# Properties predicted by machine learning for materials that may not exist (not calculations)

We ran ML-r2SCAN meta-GGA on Zr3PtAu2Al3 (space group P-62m) and found that its ωp,max is 3.31 eV.